Estimated by a model fitted to DFT

cubic AlAs, Fe replacing an Al atom next to Te replacing an As atom by estimated HSE06 => association energy for Fe_Al(0) + Te_As(+1) → Fe_Al–Te_As(+1) 0.25 eV
HfZrO4 (Pc), Ge substituting for Hf in the first coordination shell of F on the O sublattice, an ordered alloy by estimated HSE06 => binding energy for E_F pinned at mid-gap 0.3 eV
wurtzite AlN, In atom occupying an Al site paired with Se at a N site by ML-estimated HSE06 => energy released by the reaction In_Al(0) + Se_N(0) + e⁻ → In_Al–Se_N(-1) 0.34 eV
silicon, La_Si substitutional defect as a nearest neighbour of one N atom in place of a host Si atom by ML-predicted HSE06 => binding energy of the pair in charge state +1 2.11 eV
InGaZnO4 (P2/m), Sn on the Ga site beside a Ba_Zn substitution, an ordered alloy by ML-HSE06 (remark: shallow levels aren't counted) => transition level above valence band (+2/+1) 0.24 eV
zircon (ZrSiO4), complex of an Al_Si substitution and substitutional As on the O sublattice by ML-estimated HSE06 => binding energy for Al_Si(-1) + As_O(+1) → Al_Si–As_O(0) 0.73 eV
CaF2 (Fm-3m), C replacing a F atom next to an extra, interstitial Be atom by ML-HSE06 (remark: shallow levels aren't counted) => transition level for +1/0 relative to the VBM 5.23 eV
In2O3 (Ia-3), migration of interstitial lutetium, bixbyite, charge +3 by ML-predicted r2SCAN => energy barrier for diffusion (excluding formation) 1.85 eV
ZB InP, Ge on In's site next to Sn on In's site by ML-estimated HSE06 => binding energy (Fermi level at the valence band's top) -0.3 eV
Al2O3 (R-3c), W migration by the interstitial mechanism, corundum, charge +1 by ML-predicted HSE06 => kinetic barrier to long-range diffusion 2.91 eV
low quartz (SiO2), Sb on the Si sublattice directly beside C at an interstitial site by ML-HSE06 (remark: shallow levels aren't counted) => transition level above valence band (+3/+2) 1 eV
HfO2 (Pca21), nearest-neighbor pair of nitrogen replacing an oxygen atom and arsenic in place of one hafnium atom by estimated HSE06 => binding energy with the Fermi level at the host's own trapped hole's level 0.21 eV
In0.5Ga0.5As, with In and Ga in alternate (001) planes (the real alloy is mostly random), Mg on Ga's site next to interstitial F by estimated HSE06 => energy released by the reaction Mg_Ga(-1) + F_i(-1) → Mg_Ga–F_i(-2) 0.01 eV
cubic Y2O3, C_O-Na_Y pair by estimated HSE06 (remark: shallow levels aren't counted) => -3/-4 transition level relative to the CBM (downward) 0.75 eV
β-Ga2O3, vacancy-assisted I on O sites (with V_O) with charge +1 by surrogate HSE06 => migration barrier 3.69 eV
fluorite CeO2, Cd on Ce's site next to Sr on Ce's site by ML-predicted HSE06 => charge-conserving binding energy for Cd_Ce(0) + Sr_Ce(-1) → Cd_Ce–Sr_Ce(-1) 1.03 eV